# A fitted model's guesses

| Formula | Theory | Remark | E_c − E_F at the interface [eV] |
|---|---|---|---|
| titanium hydride (101) (I4/mmm) on molybdenum diselenide (0001) (P6₃/mmc) | ML-r2SCAN+rVV10 with HSE06 band edges | this method failed a lab check | 0.38 |
| P63/mmc Ho(10-10) on Cmce Bi2TeO6(110) | ML-r2SCAN+rVV10 with HSE06 band edges | this method failed a lab check; 4f levels left out | 0.04 |
| P-3m1 Sb2Te(0001) on P6322 SrTa4O11(10-12) | ML-r2SCAN+rVV10 with HSE06 band edges | this method failed a lab check | 1.71 |
| silver(100) (Fm3̄m) on boron subphosphide (011̄2) (R3̄m) | ML-r2SCAN+rVV10 with HSE06 band edges | this method failed a lab check | 1.51 |
| I41md NbP(103) on P-6m2 InSe(0001) | ML-r2SCAN+rVV10 with HSE06 band edges | this method failed a lab check | 0.12 |
| ZrNi₃(101̄0) (P6₃/mmc) on lanthanum indate (100) (Pnma) | ML-r2SCAN+rVV10 with HSE06 band edges | this method failed a lab check | 0.99 |
| titanium aluminide (101) (P4/mmm) on Mg₂PN₃(100) (Cmc2₁) | ML-r2SCAN+rVV10 with HSE06 band edges | this method failed a lab check | 2.62 |
| titanium nitride (100) (Fm3̄m) on NdCuS₂(001) (P2₁/c), lattice match 2 | ML-r2SCAN+rVV10 with HSE06 band edges | this method failed a lab check; 4f levels left out | 0.31 |
| silver(111) (Fm3̄m) on gold(III) oxide (110) (Fdd2) | ML-r2SCAN+rVV10 with HSE06 band edges | this method failed a lab check | 1.47 |
| dititanium oxide (0001) (P3̄m1) on sodium phosphide (101̄0) (P6₃/mmc) | ML-r2SCAN+rVV10 with HSE06 band edges | this method failed a lab check | -0.28 |
| platinum(111) (Fm3̄m) on mercuric fluoride (111) (Fm3̄m) | ML-r2SCAN+rVV10 with HSE06 band edges | this method failed a lab check | 0.13 |
| niobium(110) (Im3̄m) on gallium antimonide (111)A (F4̄3m), lattice match 3 | ML-r2SCAN+rVV10 with HSE06 band edges | this method failed a lab check | 0.51 |
| P63/mmc Ta4AlC3(0001) on I-42d CuInTe2(110) | ML-r2SCAN+rVV10 with HSE06 band edges | this method failed a lab check | 0.04 |
| I41md NbAs(001) on P21/c HfO2(10-1) | ML-r2SCAN+rVV10 with HSE06 band edges | this method failed a lab check | 1.44 |
| niobium digermanide (101̄1) (P6₂22) on ruthenium monosilicide (100) (P2₁3) | ML-r2SCAN+rVV10 with HSE06 band edges | this method failed a lab check | 0.38 |
| niobium digermanide (0001) (P6₂22) on sodium telluride (111) (Fm3̄m) | ML-r2SCAN+rVV10 with HSE06 band edges | this method failed a lab check | 0.69 |
| P-3m1 ZrTe2(0001) on I-4 BPO4(100) | ML-r2SCAN+rVV10 with HSE06 band edges | this method failed a lab check | 2.32 |
| CaAg(111) (Cmcm) on zirconia(111) (Fm3̄m) | ML-r2SCAN+rVV10 with HSE06 band edges | this method failed a lab check | 0.54 |
| dimolybdenum carbide (010) (Pbcn) on Ge₂As₂Te₅(0001) (P3̄m1) | ML-r2SCAN+rVV10 with HSE06 band edges | this method failed a lab check | 0.10 |
| Mo₃Te₄(101̄1) (R3̄) on magnesium oxide (100) (Fm3̄m) | ML-r2SCAN+rVV10 with HSE06 band edges | this method failed a lab check | 4.70 |
| I41md NbP(103) on R-3m Ba3V2O8(0001) | ML-r2SCAN+rVV10 with HSE06 band edges | this method failed a lab check | 3.39 |
| niobium ditelluride (201̄) (C2/m) on hafnium disulfide (0001) (P3̄m1) | ML-r2SCAN+rVV10 with HSE06 band edges | this method failed a lab check | 0.34 |
| bismuth(011̄5) (R3̄m) on HZO(001) (P1̄) [baddeleyite (001)] | ML-r2SCAN+rVV10 with HSE06 band edges | this method failed a lab check | 1.58 |
| rhodium(111) (Fm3̄m) on zinc tin arsenide (110) (I4̄2d) | ML-r2SCAN+rVV10 with HSE06 band edges | this method failed a lab check | 0.04 |